Q: What does ML-r2SCAN give for a-(TiO₂)₀.₅₂(SiO₂)₀.₄₈ (remark: a learned potential made the glass)?
A: The E_form is -2.94 eV/atom.